Crystal, Method, Remark, Formation energy per atom (E_form) [eV atom⁻¹]
amorphous 34.9Bi2O3-23.8La2O3-27TiO2-14.3SiO2 (mol%), ML-r²SCAN+rVV10, a learned potential made the glass, -2.61
amorphous Ge28Te66S6, ML-r²SCAN+rVV10, a learned potential made the glass, 0.04
amorphous Y49Te39Se12, ML-r²SCAN+rVV10, a learned potential made the glass, -1.31
amorphous 44.3In2O3-19.7Ga2O3-29.5SnO2-6.6SiO2 (mol%), ML-r²SCAN+rVV10, a learned potential made the glass, -1.88
amorphous Si0.9Hf0.1ON0.667, ML-r²SCAN+rVV10, a learned potential made the glass, -2.17
amorphous As7Sn6Se87, ML-r²SCAN+rVV10, a learned potential made the glass, 0.01
amorphous Sc41Ba28Hf16Bi15 oxide, ML-r²SCAN+rVV10, a learned potential made the glass, -3.22
amorphous Ga38Sn31In31 oxide, ML-r²SCAN+rVV10, a learned potential made the glass, -1.85
amorphous Cr41Ba40Ga19 oxide, ML-r²SCAN+rVV10, a learned potential made the glass, -2.58
amorphous 78.8ZnO-10Ga2O3-7.6In2O3-3.5SnO2 (mol%), ML-r²SCAN+rVV10, a learned potential made the glass, -1.68
amorphous 75.6SiO2-11.1La2O3-13.3SrO (mol%), ML-r²SCAN+rVV10, a learned potential made the glass, -3.21
amorphous 78ZrO2-9.8Ta2O5-9.1Al2O3-3Lu2O3 (mol%), ML-r²SCAN+rVV10, a learned potential made the glass, -3.50
amorphous Zr48Si34La18 oxide, ML-r²SCAN+rVV10, a learned potential made the glass, -3.46
amorphous 51.5Al2O3-48.5TeO2 (mol%), ML-r²SCAN+rVV10, a learned potential made the glass, -2.44
amorphous Ga71H29 at 1.715 g/cm³, ML-r²SCAN+rVV10, a learned potential made the glass, 0.06
amorphous Si56Al36La8 oxynitride with 39% N, ML-r²SCAN+rVV10, a learned potential made the glass, -2.33